Bi4SnSe7 (Pmna, #53), 300 K; ML-r2SCAN+rVV10; median lifetime (heat carriers) 10.6 ps
Ca3SrMg4F16 (Cm), at 300 K; ML-r²SCAN; median lifetime (heat carriers) 1.65 ps
CaBiO4 (P2/c, #13), 300 K; ML-r²SCAN; median lifetime (heat carriers) 9.5 ps
AgGaTeS (Cc, #9), 300 K; ML-r2SCAN+rVV10; median lifetime (heat carriers) 11.0 ps